Machine-learning estimates (not first-principles results):

Pnma GdScO3(001) on P213 ZrOS(110) was studied in ML-r2SCAN+rVV10 with HSE06 band edges (remark: 4f levels left out), where its valence offset (film less substrate) equals -1.04 eV.

the tetragonal Na2HgO2(001)/BaCeSb2(10-14) [R-3m] heterojunction was studied in ML-r2SCAN+rVV10 with HSE06 band edges, where its valence offset (film less substrate) equals -1.77 eV.

Within ML-r2SCAN+rVV10 with HSE06 band edges, Fm-3m LiBr(110) on F-43m ZnTe(110) is found to have a valence offset (film less substrate) of -2.41 eV.

Within ML-r2SCAN+rVV10 with HSE06 band edges, the orthorhombic YBO3(100)/tetragonal AlGaAs2(100) [zincblende (110)] heterojunction, fit 2 is found to have a valence offset (film less substrate) of -3.75 eV.

F-43m SiGe(110) on R-3m Sb2Te3(0001) was studied in ML-r2SCAN+rVV10 with HSE06 band edges, where its valence offset (film less substrate) equals 0.09 eV.

the monoclinic InTaO4(010)/tetragonal GeO2(110) heterojunction was studied in ML-r2SCAN+rVV10 with HSE06 band edges, where its valence offset (film less substrate) equals 0.59 eV.

the orthorhombic ThS2(001)/tetragonal CaMoO4(112) heterojunction was studied in ML-r2SCAN+rVV10 with HSE06 band edges, where its valence offset (film less substrate) equals 3.35 eV.

the orthorhombic Na3AgO2(112)/4H SiC(0001)B heterojunction, fit 2 was studied in ML-r2SCAN+rVV10 with HSE06 band edges, where its valence offset (film less substrate) equals -0.49 eV.

Within ML-r2SCAN+rVV10 with HSE06 band edges, I4mm BaSrTi2O6(100) [perovskite (110)] on R-3m YOF(0001) is found to have a valence offset (film less substrate) of 0.42 eV.

Within ML-r2SCAN+rVV10 with HSE06 band edges, the rhombohedral IrF3(0001)/tetragonal SnO2(100) heterojunction is found to have a valence offset (film less substrate) of 1.94 eV.

the rhombohedral NaScO2(10-14)/cubic ZrOS(110) heterojunction was studied in ML-r2SCAN+rVV10 with HSE06 band edges, where its valence offset (film less substrate) equals -1.03 eV.

Within ML-r2SCAN+rVV10 with HSE06 band edges, Fm-3m AgBr(100) on P-4m2 InGaAs2(001) [zincblende (100)], fit 2 is found to have a valence offset (film less substrate) of -0.96 eV.

P63/mmc MoSe2(0001) on R-3m MgCN2(01-12) was studied in ML-r2SCAN+rVV10 with HSE06 band edges, where its valence offset (film less substrate) equals 0.79 eV.

Within ML-r2SCAN+rVV10 with HSE06 band edges, the triclinic HfZrO4(001) [baddeleyite (001)]/orthorhombic YF3(010) heterojunction is found to have a valence offset (film less substrate) of 2.88 eV.

Within ML-r2SCAN+rVV10 with HSE06 band edges, F-43m GaAs(110) on R-3m RbLaS2(10-14) is found to have a valence offset (film less substrate) of 1.42 eV.

Pnma LaYO3(110) on Pnma Sb2Se3(100) was studied in ML-r2SCAN+rVV10 with HSE06 band edges, where its valence offset (film less substrate) equals -1.58 eV.

Within ML-r2SCAN+rVV10 with HSE06 band edges, F-43m ZnSe(110) on Cmc21 Al4CO4(010) is found to have a valence offset (film less substrate) of 1.95 eV.

Within ML-r2SCAN+rVV10 with HSE06 band edges, P42/mnm Bi2MgO6(110) on I41/a CaWO4(001) is found to have a valence offset (film less substrate) of 0.06 eV.

Within ML-r2SCAN+rVV10 with HSE06 band edges, the orthorhombic TlF(100)/c-BN(100) heterojunction is found to have a valence offset (film less substrate) of -0.49 eV.

Within ML-r2SCAN+rVV10 with HSE06 band edges, the cubic Si(110)/tetragonal Na2HgO2(001) heterojunction is found to have a valence offset (film less substrate) of 0.32 eV.

Within ML-r2SCAN+rVV10 with HSE06 band edges, the trigonal Te(10-10)/trigonal TiS2(0001) heterojunction, fit 2 is found to have a valence offset (film less substrate) of 0.44 eV.

Fm-3m LiCl(100) on F-43m CuCl(110) was studied in ML-r2SCAN+rVV10 with HSE06 band edges, where its valence offset (film less substrate) equals -2.34 eV.

Within ML-r2SCAN+rVV10 with HSE06 band edges, Fm-3m NaCl(100) on F-43m GaN(110) is found to have a valence offset (film less substrate) of -2.27 eV.

the orthorhombic AlInN2(100) [wurtzite (11-20)]/tetragonal RbAlF4(001) heterojunction was studied in ML-r2SCAN+rVV10 with HSE06 band edges, where its valence offset (film less substrate) equals 2.62 eV.

Within ML-r2SCAN+rVV10 with HSE06 band edges, the cubic BaS(100)/orthorhombic As2O5(100) heterojunction is found to have a valence offset (film less substrate) of 2.59 eV.

Fm-3m SrF2(110) on Fd-3m Si(110), fit 3 was studied in ML-r2SCAN+rVV10 with HSE06 band edges, where its valence offset (film less substrate) equals -5.94 eV.

the chalcopyrite MgGeP2(101)/tetragonal CuGaS2(110) heterojunction was studied in ML-r2SCAN+rVV10 with HSE06 band edges, where its valence offset (film less substrate) equals 0.12 eV.

the cubic SiC2N4(110)/cubic Si(110) heterojunction was studied in ML-r2SCAN+rVV10 with HSE06 band edges, where its valence offset (film less substrate) equals -2.07 eV.

the rhombohedral CsICl2(01-12)/hexagonal CaTa4O11(10-12) heterojunction was studied in ML-r2SCAN+rVV10 with HSE06 band edges, where its valence offset (film less substrate) equals 0.78 eV.

Within ML-r2SCAN+rVV10 with HSE06 band edges, the tetragonal Sr2ZnN2(001)/cubic PtP2(110) heterojunction is found to have a valence offset (film less substrate) of 0.39 eV.

Within ML-r2SCAN+rVV10 with HSE06 band edges, the rhombohedral InBO3(10-11)/tetragonal AlGaAs2(100) [zincblende (110)] heterojunction is found to have a valence offset (film less substrate) of -3.34 eV.

Within ML-r2SCAN+rVV10 with HSE06 band edges, the cubic Si(110)/trigonal SnS2(0001) heterojunction is found to have a valence offset (film less substrate) of 0.99 eV.